Properties predicted by machine learning for known or invented materials.

- Ba4ZnAg2Sn2O4 (P-4m2): ML-r2SCAN cohesion energy 4.19 eV/atom
- Ag6AuCu (P4/mmm): ML-r2SCAN absorptive part of the interband relative permittivity at 5 eV 4.12
- K2LuSc5Te10 (C2/m): ML-HSE06 estimated direct band gap 1.56 eV
- Ba2SrBeZnTe2O3 (P212121): ML-r2SCAN and r2SCAN+rVV10 birefringence magnitude 0.117
- ZnSi2Hg3Se3S4 (Pmma): ML-r2SCAN+rVV10 shifted to the HSE06 gap lowest photon energy with direct absorption coefficient α_dir ≥ 10 μm⁻¹ 3.09 eV
- Pd2AgSn8 (C2/m), (10-1) face: ML-r2SCAN average surface stress (f_xx + f_yy)/2 (positive in tension) 0.59 N/m
- Mg3Ti6GaNi2 (Cm): ML-r2SCAN largest sphere-integrated spin magnetic moment 0.59 μ_B
- ScCr2BC (Cmcm): ML-r2SCAN figure of merit ρλ along the optimal transport axis 12.9 ×10⁻¹⁶ Ω m²
- Mn2TeSe3 (Pm): ML-r2SCAN+rVV10 lowest-energy plasmon 18.9 eV
- Na2MgSnSe4 (Pmn21): ML-r2SCAN+rVV10 volumetric mass density 3.70 g/cm³
- LaPdAu5 (I-4m2): ML-r2SCAN highest plasma frequency ω_p in any direction 3.91 eV
- Y2ScBiSe6 (Imm2): ML-r2SCAN+rVV10 elastic tensor component C44 22.2 GPa